Al4As3Bi [C2/m, monoclinic], temp. 300 K by ML-r2SCAN+rVV10 -> κL,c 17.6 W/mK